# Machine-learning estimates for materials that may not exist (not first-principles results)

compound & method & valence band offset Ev(AgCoO2) − Ev(Sb2Te3) [eV] \\
\hline
rhombohedral Sb2Te3(0001) covered by hexagonal AgCoO2(10-12) & ML-r²SCAN+rVV10 with HSE06 band edges & -1.2 \\